Predictions of a model fitted to DFT for real and hypothetical materials (not first-principles results).

B1 CeTe, (210) surface
functional: ML-r2SCAN meta-GGA
WF: 2.76 eV